Estimated by a model fitted to DFT

surrogate HSE06 gives La on Zr's site next to interstitial Cu in monoclinic ZrO2 (space group P21/c) a binding energy (positive if they attract) (Fermi level at the host's own trapped hole's level) of -0.03 eV.
estimated HSE06 gives a silicon-on-hafnium substitution neighboring fluorine at an interstitial site in ferroelectric orthorhombic HfO₂ a binding energy (positive if they attract) (Si_Hf(0) + F_i(0) → Si_Hf–F_i(0)) of 0.88 eV.
estimated HSE06 gives iron at an interstitial site neighboring hydrogen at an interstitial site in 4H-SiC (space group P6₃mc) a binding energy (positive if they attract) (Fe_i(0) + H_i(-1) → Fe_i–H_i(-1)) of 0.48 eV.
estimated HSE06 predicts that a silver-on-gallium substitution neighboring a copper-on-gallium substitution in zinc-blende GaAs (remark: shallow levels aren't counted) has a transition level above valence band (-2/-3) of 0.87 eV.
surrogate HSE06 predicts that antisite cerium on the oxygen sublattice neighboring a fluorine-on-oxygen substitution in fluorite CeO₂ has a binding energy (positive if they attract) (Ce_O(+1) + F_O(+1) → Ce_O–F_O(+2)) of 0.37 eV.
estimated HSE06 predicts that a boron-on-strontium substitution neighboring a zinc-on-titanium substitution in antiferrodistortive SrTiO₃ has a binding energy (positive if they attract) (B_Sr(+1) + Zn_Ti(0) → B_Sr–Zn_Ti(+1)) of 0.48 eV.
ML-predicted HSE06 gives interstitial ruthenium (Ruᵢ) diffusion in wurtzite BeO (space group P6₃mc) (charge state +2) a migration barrier of 2.22 eV.
ML-HSE06 gives Ag on Si's site next to interstitial N in diamond cubic Si (space group Fd-3m) a binding energy (positive if they attract) (Ag_Si(-1) + N_i(0) → Ag_Si–N_i(-1)) of 1.47 eV.